Surrogate-model predictions

Formula & Functional & Remark & Ideal work of separation (W$_{sep}$) [J/m²] \\
\hline
NbO(100) on SiC(100) (F-43m) & ML-predicted r2SCAN+rVV10 & this method failed a lab check: work of separation & 5.46 \\
FeNi(001) on V$_3$B$_2$(201) & ML-predicted r2SCAN+rVV10 & - & 5.34 \\
Ag$_3$AsS$_4$(010) on RbNdSe$_2$(0001) & ML-predicted r2SCAN+rVV10 & - & 0.34 \\
Fm-3m CdF2(111) on P63/mmc BaNiO3(10-10) & ML-predicted r2SCAN+rVV10 & - & 0.56 \\